Machine-learning estimates for real and hypothetical materials (not simulated directly)

Within ML-r2SCAN+rVV10, BaSrAl6Cu2Ni2 (P4/nmm) is found to have a compression modulus of 57 GPa.
amorphous Ta63Cr37 oxide was studied in ML-r2SCAN with HSE06's shift (remark: a learned potential made the glass; this method failed a lab check), where its estimated Tauc gap equals 4.01 eV.